Machine-learning estimates, not calculations

The 1NN complex of the P-on-Zr substitution with a single C atom replacing O in HfZrO4 in Pc (an ordered alloy) was studied in ML-HSE06 (remark: shallow levels aren't counted), where its ε(+7/+5) − E_V equals 1.95 eV.
Within ML-predicted HSE06, the 1NN complex of substitutional Sn on the C site with Li on the C sublattice in diamond (remark: shallow levels aren't counted) is found to have a ε(0/-1) − E_V of 1.7 eV.
Within estimated HSE06, Mg on Al's site next to Ta on Al's site in θ-Al2O3 (remark: shallow levels aren't counted) is found to have a transition level above valence band (0/-1) of 5.52 eV.
The N_B-Zr_B pair in hexagonal BN was studied in ML-estimated HSE06 (remark: shallow levels aren't counted), where its transition level above valence band (0/-1) equals 3.99 eV.
The B_Ga substitutional defect as a nearest neighbour of an extra N atom between lattice sites in zinc-blende GaP was studied in ML-estimated HSE06 (remark: shallow levels aren't counted), where its transition level above valence band (0/-1) equals 1.04 eV.
Within estimated HSE06, the nearest-neighbour pair of a single H interstitial and the Pt_Ge substitutional defect in zinc-blende SiGe (an ordered alloy) (remark: shallow levels aren't counted) is found to have a (+1/0) level measured from the valence band maximum of 0.25 eV.
Within surrogate HSE06, the Ge_Zn-La_Zn pair in wurtzite ZnO in P63mc (remark: shallow levels aren't counted) is found to have a +3/+2 level relative to the VBM of 1.93 eV.
The P_O-Ta_Zr pair in monoclinic ZrO2 was studied in ML-estimated HSE06 (remark: shallow levels aren't counted), where its +8/+6 level, VBM-referenced equals 1.24 eV.
Within surrogate HSE06, the Al_Ge-Cd_Ge pair in alpha-quartz GeO2 in P3121 (remark: shallow levels aren't counted) is found to have a transition level above valence band (0/-1) of 1.77 eV.
W at a C site paired with interstitial C in 4H-SiC was studied in ML-HSE06 (remark: shallow levels aren't counted), where its (+1/0) level measured from the valence band maximum equals 1.31 eV.